Estimates, from a fitted model

For each compound: ML-estimated melting point [K]; ML-estimated bulk modulus K [GPa]; ML-estimated θ_D [K]; ML-estimated volume per atom [Å³/atom]; ML-estimated Vickers hardness [HV]
ScTl<sub>3</sub>Cl<sub>6</sub>: 764 18 135 30.2 64
LaB<sub>3</sub>H<sub>12</sub>: 584 22 334 10.88 220
Cd<sub>2</sub>Ge: 711 59 231 22.7 210
VPdGe: 1438 150 328 14.63 390
Ga<sub>2</sub>Ni: 1051 120 341 14.82 450
Li<sub>2</sub>MnSnS<sub>4</sub>: 1149 42 291 21.9 210
EuZr<sub>3</sub>Co<sub>8</sub>Ge<sub>8</sub>: 1666 140 383 15.13 900
Er<sub>3</sub>Zn<sub>38</sub>Pt: 1092 90 335 15.56 460
Rb<sub>3</sub>Sr<sub>2</sub>TbI<sub>10</sub>: 880 13 113 45.7 55
Ce<sub>0.4</sub>Pr<sub>0.6</sub>B<sub>6.2</sub>: 2897 180 705 10.00 2900
ZrPt<sub>2</sub>Sn: 1941 170 189 17.77 400
BaFeTe<sub>2</sub>: 1433 33 183 31.8 150
CaTbO<sub>3</sub>: 2246 130 433 13.84 700
VCr2: 2000 220 534 12.64 731
RhAl<sub>2</sub> (P6/mmm): 1701 150 468 14.83 900
barium digermanate: 1551 90 394 14.06 679